Surrogate-model predictions

At the estimated r²SCAN+rVV10 level, rhombohedral RbNdO2(10-14) with a tetragonal Tb2O2Te(102) overlayer shows a work of separation (WoS) of 0.88 J/m². According to estimated r²SCAN+rVV10, I41/a SrAu2O4(100) on Fd-3m ZnGa2O4(111) has a work of separation (WoS) of 2.37 J/m². At the estimated r²SCAN+rVV10 level, tetragonal Nb3B2(111) with a tetragonal FePd(101) overlayer shows a work of separation (WoS) of 4.21 J/m². According to estimated r²SCAN+rVV10, cubic MgAg(100) with a tetragonal NbAs(101) overlayer has a work of separation (WoS) of 2.04 J/m². At the estimated r²SCAN+rVV10 level, cubic CdTe(111)B with an orthorhombic BeO2H2(101) overlayer shows a work of separation (WoS) of 0.45 J/m². At the estimated r²SCAN+rVV10 level, tetragonal SrCu2O2(100) with a rhombohedral NaBiO3(0001) overlayer shows a work of separation (WoS) of 1.15 J/m². According to estimated r²SCAN+rVV10, cubic K2Pt(111) with a hexagonal HfB2(10-11) overlayer (remark: this method failed a lab check: work of separation) has a work of separation (WoS) of 1.63 J/m². At the estimated r²SCAN+rVV10 level, orthorhombic Cu3Al(001) with a hexagonal C(0001) overlayer shows a work of separation (WoS) of 0.42 J/m².